Compound & Symmetry & Theory & Remark & Predicted electronic band gap [eV] \\
\hline
MoIr3In12 & R-3 & ML-HSE06 & - & 0.00 \\
Hf2ZrO3N2 & Cmc21 & ML-HSE06 & - & 4.47 \\
potassium rubidium uranium oxide KRb₃U₁₄O₄₄ & P1, #1 & ML-HSE06 & - & 3.31 \\
LiMg2AlNiS2O11 & P21/c & ML-HSE06 & - & 5.54 \\
Pt31SnS32 & Imm2 & ML-DD-RSH-CAM with spin-orbit coupling & - & 1.03 \\
Rb$_3$NaMo$_2$O$_8$ & P$\bar{3}$m1, no. 164 & ML-G0W0 with spin-orbit coupling & - & 7.45 \\
Ca$_3$In$_2$P$_4$ & Pnnm, no. 58 & ML-DD-r2SCANH with spin-orbit coupling & - & 1.62 \\
Ca$_3$Zn$_{17}$O$_{20}$ & Pmm2, no. 25 & ML-PBE0 & - & 3.30 \\
Sr$_2$CuH$_5$ & Ama2, no. 40 & ML-HSE06 & - & 2.76 \\
Hf$_2$TlNiSbIr & Pc, no. 7 & ML-GW (G₀W₀@r2SCAN) & - & 0.51 \\
Ca$_{25}$P$_6$RhAu$_6$S$_{42}$ & P2$_1$/c, no. 14 & ML-HSE06 & - & 1.60 \\
Cu2Pd3O8 & Pmn21 & ML-HSE06 & - & 1.79 \\
Rb$_4$BaCa$_{14}$Cd$_7$I$_{48}$ & F$\bar{4}$3m, no. 216 & ML-HSE06 & - & 3.50 \\
Ba2LaPdO6 & P21/c & ML-HSE06 & - & 0.00 \\
PbMgTe₂O₈ & #14 & ML-PBE0 & - & 4.53 \\
Pb$_2$SCl$_2$ & P$\bar{3}$m1, no. 164 & ML-HSE06 & - & 2.39 \\
Rb$_4$KHg$_3$F$_{12}$ & Im$\bar{3}$m, no. 229 & ML-HSE06 & - & 0.00 \\
CaSm3Ge3As5O24 & P3 & ML-HSE06 & 4f levels left out & 5.30 \\
C$_{12}$H$_8$N$_4$S & C2/c, no. 15 & an ML model of an optimally tuned hybrid with spin-orbit coupling & - & 4.16 \\
CsNpIrS$_3$ & Cmcm, no. 63 & ML-HSE06 & - & 0.00 \\
Sb$_2$Ge$_2$O$_7$ & C2/m, no. 12 & ML-HSE06 & - & 3.21 \\
Ba$_3$CaTi$_4$O$_{12}$ & P4/m, no. 83 & ML-HSE06 & - & 3.31 \\
lithium aluminum selenide LiAlSe₂ & P4₁2₁2, #92 & ML-DD-r2SCANH & - & 4.84 \\
Ge-fresnoite (Ba$_2$TiGe$_2$O$_8$) & P4bm, no. 100 & ML-HSE06 & - & 5.71 \\
Li2BiMn2Zr2N6H & Cm & ML-HSE06 & - & 1.22 \\
LaY$_2$HfAlGeTe$_8$ & P2$_1$, no. 4 & ML-HSE06 & - & 1.02 \\
CaBaC₂O₆ & Cmc2₁, #36 & ML-DD-RSH-CAM with spin-orbit coupling & - & 9.20 \\
(BrO$_2$)W$_2$F$_{13}$ & P$\bar{1}$, no. 2 & ML-HSE06 & - & 4.92 \\
BaV$_2$O$_4$ & Cmcm, no. 63 & ML-HSE06 & - & 2.13 \\
Cu$_3$InTiS$_4$ & P2$_1$/m, no. 11 & ML-HSE06 & - & 2.10 \\
LaSb$_2$Br$_2$ & P$\bar{3}$m1, no. 164 & ML-DD-r2SCANH with spin-orbit coupling & - & 1.04 \\
SrSnGe$_3$O$_9$ & R3m, no. 160 & ML-GW (G₀W₀@r2SCAN) & - & 5.17 \\